Output of a DFT surrogate for materials that may not exist (not simulated directly):

## AsIn2MnO8 (Cmmm)
ML-r²SCAN+U results
E_f: -1.58 eV/atom

## film of Pd3Ta on a-ZrO2, with 2 interfacial O atoms per nm²
ML-r²SCAN results
remark: a learned potential made the glass; this method failed a lab check
effective workfunction Φ_eff: 4.38 eV

## MgBr2·H2O (Pnma)
ML-r²SCAN+rVV10 results
E_f: -1.45 eV/atom

## Pbcn Rh2O3(100) on Pm-3m CsCl(110)
ML-r²SCAN+rVV10 with HSE06 band edges results
valence band discontinuity ΔEv (positive if higher in Rh2O3): 2.33 eV

## Zn0.75Hg0.25Se/Mg0.6875Cd0.3125S heterojunction (substrate: In0.1875Al0.1875Ga0.625As(110))
ML-HSE06 + spin-orbit coupling results
remark: this method failed a lab check
valence band discontinuity ΔEv (positive if higher in Hg0.25Zn0.75Se): 1.35 eV

## As3Ga3HfO15Zn (Pm)
ML-r²SCAN, quasi-harmonic to first order results
r2SCAN-calculated average linear thermal expansivity at T = 300 K: 4.5 ×10⁻⁶ K⁻¹

## Cd2Cl3H3Li2 (Pnma)
ML-HSE06 results
estimated VBM–CBM gap: 4.25 eV

## ClCs23O36Zr12 (P1)
ML-HSE06 results
estimated VBM–CBM gap: 3.98 eV

## SeSr (Fm-3m), Y on the Sr site, in the growth that favours it most
ML-r²SCAN+rVV10 with HSE06 band edges results
remark: further charges may be stable
formation energy (EF = Eg/2): -0.93 eV

## C9H18N2O3S (P2_1)
ML-HSE06 results
estimated VBM–CBM gap: 6.08 eV

## Gd2GeO5 (C2)
ML-HSE06 results
total (electronic + ionic) dielectric constant: 12.6

## Pm-3m MgAg(111) on Fm-3m K2Te(111)
ML-r²SCAN+rVV10 results
remark: this method failed a lab check
ideal work of separation (W_sep): 0.51 J m⁻²

## amorphous Al60B19Se16Zr5 oxide
ML-r²SCAN with HSE06's shift results
remark: a learned potential made the glass; this method failed a lab check
estimated optical band gap Eg from the Tauc plot: 5.03 eV

## P63/mmc PtSb(10-10) on Fd-3m MgAl2O4(110)
ML-r²SCAN+rVV10 with HSE06 band edges results
remark: this method failed a lab check
electron injection barrier: 3.68 eV

## GaS4TlZn2 (I-42m), S vacancy
ML-HSE06 results
remark: further charges may be stable
trap level Et − Ev (-/0): 2.03 eV

## (In2O3)0.478(Ta2O5)0.261(WO3)0.261 glass
ML-r²SCAN results
remark: a learned potential made the glass
static k value: 16.8